Nd5Fe2B6 [R-3m, rhombohedral], Nd–Fe exchange defect, charge: 0 / ML-DFT-r2SCAN / formation energy of a pair of neighbouring anti-site defects: 3.72 eV
Ba2AuP [Pmc21, orthorhombic], Au–P exchange defect, charge: 0 / ML-DFT-r2SCAN / formation energy of a pair of neighbouring anti-site defects: 0.51 eV
Tb2CoPd3B4 [P-4m2, tetragonal], Co–Pd exchange defect, charge: 0 / ML-DFT-r2SCAN / formation energy of a pair of neighbouring anti-site defects: -0.19 eV
CH7CuN9 [C2/c, monoclinic], C–N exchange defect, charge: 0 / ML-r²SCAN+rVV10 / formation energy of a pair of neighbouring anti-site defects: 0.08 eV
Mg3Mo2Zn18 [Fd-3m, cubic], Zn–Mg exchange defect, charge: 0 / ML-DFT-r2SCAN / formation energy of a pair of neighbouring anti-site defects: 0.63 eV
Mg3AlAs3 [Cmce, orthorhombic], Al–Mg exchange defect, charge: 0 / ML-r²SCAN+rVV10 / formation energy of a pair of neighbouring anti-site defects: 1.10 eV
ZrSi3 [Pm-3m], Si and Zr on each other's sites, charge: 0 / ML-DFT-r2SCAN / formation energy of a pair of neighbouring anti-site defects: 2.24 eV
NbV4Ga4Fe2Co8Ir [P2/m], Ga and V on each other's sites, charge: 0 / ML-DFT-r2SCAN / formation energy of a pair of neighbouring anti-site defects: 0.30 eV
SrNiIrAs2 [I-4m2], Ir and Sr on each other's sites, charge: 0 / ML-DFT-r2SCAN / formation energy of a pair of neighbouring anti-site defects: 4.14 eV
NiS [P63/mmc, hexagonal], Ni–S exchange defect, charge: 0 / ML-DFT-r2SCAN / formation energy of a pair of neighbouring anti-site defects: 5.98 eV
HfAl4C4 [P-3m1, trigonal], Al–Hf exchange defect, charge: 0 / ML-DFT-r2SCAN / formation energy of a pair of neighbouring anti-site defects: 3.00 eV
LaIn4 [Imma, orthorhombic], La–In exchange defect, charge: 0 / ML-DFT-r2SCAN / formation energy of a pair of neighbouring anti-site defects: 1.43 eV
MgCd2O3 [Cmc21], Mg and O on each other's sites, charge: 0 / ML-DFT-r2SCAN / formation energy of a pair of neighbouring anti-site defects: 7.61 eV
MnNbI6 [Fm-3m, cubic], Mn–Nb exchange defect, charge: 0 / ML-r²SCAN+U / formation energy of a pair of neighbouring anti-site defects: 1.33 eV
La2MoO6 [C2/c], La and Mo on each other's sites, charge: 0 / ML-DFT-r2SCAN / formation energy of a pair of neighbouring anti-site defects: 3.41 eV
GeCo2S4 [Fd-3m, cubic], Co–Ge exchange defect, charge: 0 / ML-DFT-r2SCAN / formation energy of a pair of neighbouring anti-site defects: 1.23 eV